melt-quenched amorphous P₁₇.₇B₇.₆Si₆.₃O₆₈.₄ by ML-r²SCAN (remark: a learned potential made the glass) -> static dielectric constant 4.43
amorphous Hf41Zr35Ca24 oxide by ML-r²SCAN (remark: a learned potential made the glass) -> static dielectric constant 19.1
melt-quenched amorphous gallium-silicon-selenium (31 at.% Ga, 12 at.% Si and 57 at.% Se) by ML-r²SCAN (remark: a learned potential made the glass) -> static dielectric constant 10.5
melt-quenched amorphous Ge₂₃.₃In₁₂O₆₄.₇ by ML-r²SCAN (remark: a learned potential made the glass) -> static dielectric constant 10.2
amorphous Hf80Lu10Al10 oxynitride with 23% N by ML-r²SCAN (remark: a learned potential made the glass) -> static dielectric constant 20.4
melt-quenched amorphous Al₁₉.₂Si₁₁.₃B₇.₂O₆₂.₃ by ML-r²SCAN (remark: a learned potential made the glass) -> static dielectric constant 5.72
amorphous Sn40As27In25Hf8 oxide by ML-r²SCAN (remark: a learned potential made the glass) -> static dielectric constant 13.7
amorphous Si47O36Fe17 at 1.956 g/cm³ by ML-r²SCAN (remark: a learned potential made the glass) -> static dielectric constant 9.5
melt-quenched amorphous Al₁₄.₉Ti₁₂.₅Nb₇.₃O₆₅.₄ by ML-r²SCAN (remark: a learned potential made the glass) -> static dielectric constant 18.0
amorphous Hf62Al31Nb7 oxide by ML-r²SCAN (remark: a learned potential made the glass) -> static dielectric constant 16.6
amorphous Al39Hf38Si23 oxide by ML-r²SCAN (remark: a learned potential made the glass) -> static dielectric constant 10.6
Si₀.₈₅Zr₀.₁₅O₀.₇₂₄N₀.₈₅ glass by ML-r²SCAN (remark: a learned potential made the glass) -> static dielectric constant 8.6
melt-quenched amorphous In₃₀.₆Al₅.₁Hf₃.₅O₆₀.₇ by ML-r²SCAN (remark: a learned potential made the glass) -> static dielectric constant 15.8
melt-quenched amorphous Hf₁₅.₅Lu₁₄.₈Al₆.₆O₆₃.₁ by ML-r²SCAN (remark: a learned potential made the glass) -> static dielectric constant 15.7
melt-quenched amorphous germanium-phosphorus-tellurium-selenium (16 at.% Ge, 4 at.% P, 4 at.% Te and 76 at.% Se) by ML-r²SCAN (remark: a learned potential made the glass) -> static dielectric constant 8.9
melt-quenched amorphous Ga₂₂.₆Sn₁₄.₅O₆₂.₉ by ML-r²SCAN (remark: a learned potential made the glass) -> static dielectric constant 13.0
amorphous Al78Zr22 oxynitride with 39% N by ML-r²SCAN (remark: a learned potential made the glass) -> static dielectric constant 13.1
melt-quenched amorphous Zr₂₉.₃Al₆.₄O₅₆.₆N₇.₇ by ML-r²SCAN (remark: a learned potential made the glass) -> static dielectric constant 22.7
amorphous Al42Hf33Zr25 oxide by ML-r²SCAN (remark: a learned potential made the glass) -> static dielectric constant 16.0
(SiO₂)₀.₈₇(B₂O₃)₀.₁₁₃(K₂O)₀.₀₁₇ glass by ML-r²SCAN (remark: a learned potential made the glass) -> static dielectric constant 3.88
melt-quenched amorphous scandium-antimony-selenium-sulfur (4 at.% Sc, 18 at.% Sb, 74 at.% Se and 4 at.% S) by ML-r²SCAN (remark: a learned potential made the glass) -> static dielectric constant 16.3
amorphous Hf77Zr12Fe11 oxynitride with 34% N by ML-r²SCAN (remark: a learned potential made the glass) -> static dielectric constant 23.6
melt-quenched amorphous Ca₁₈.₄Si₁₃P₆.₉O₆₁.₇ by ML-r²SCAN (remark: a learned potential made the glass) -> static dielectric constant 8.3
amorphous Lu oxynitride with 47% N by ML-r²SCAN (remark: a learned potential made the glass) -> static dielectric constant 18.2
melt-quenched amorphous Ga₁₆.₂Ti₁₀.₅Si₉.₄O₆₄ by ML-r²SCAN (remark: a learned potential made the glass) -> static dielectric constant 10.9
Si₀.₆₉Zr₀.₂₈Y₀.₀₃O₀.₅₇₆N₀.₉₃₉ glass by ML-r²SCAN (remark: a learned potential made the glass) -> static dielectric constant 12.5
melt-quenched amorphous Zr₂₃.₃Ta₈.₆O₆₈.₁ by ML-r²SCAN (remark: a learned potential made the glass) -> static dielectric constant 22.8
melt-quenched amorphous Ge₁₆Sc₁₀.₇Hf₆.₄La₂.₅O₆₄.₅ by ML-r²SCAN (remark: a learned potential made the glass) -> static dielectric constant 13.9
melt-quenched amorphous In₃₈.₁Ca₂.₄O₅₉.₅ by ML-r²SCAN (remark: a learned potential made the glass) -> static dielectric constant 15.7
amorphous Al61P22W17 oxide by ML-r²SCAN (remark: a learned potential made the glass) -> static dielectric constant 6.73
melt-quenched amorphous Sn₂₀.₅In₈.₇Hf₅.₆O₆₅.₂ by ML-r²SCAN (remark: a learned potential made the glass) -> static dielectric constant 15.7
melt-quenched amorphous Sn₂₁.₃Zn₁₁.₆In₂.₆Ta₁.₉O₆₂.₇ by ML-r²SCAN (remark: a learned potential made the glass) -> static dielectric constant 15.2